A fitted model's guesses:

1. junction between BaxSr1−xHfO3 (x = 0.5) and SrxCa1−xHfO3 (x = 0.5) on a (001) PrScO3 substrate: an ML model of a dielectric-dependent hybrid with spin–orbit coupling (remark: this method failed a lab check) electron barrier from the first layer into the second 0.48 eV
2. junction between BaTiO3 and LaGaxIn1−xO3 (x = 0.5) on a (001) PbSnO3 substrate: an ML model of a dielectric-dependent hybrid with spin–orbit coupling (remark: this method failed a lab check) electron barrier from the first layer into the second 1.71 eV
3. junction between NaSbO3 and AgTaxNb1−xO3 (x = 0.5) on a (001) SrTiO3 substrate: an ML model of a dielectric-dependent hybrid with spin–orbit coupling (remark: this method failed a lab check) electron barrier from the first layer into the second 0.84 eV
4. β-Al1.5In0.5O3/β-Al0.75Ga1.25O3 on β-Al1.25Ga0.75O3(−201): an ML model of a dielectric-dependent hybrid with spin–orbit coupling (remark: this method failed a lab check) electron barrier from the first layer into the second -0.27 eV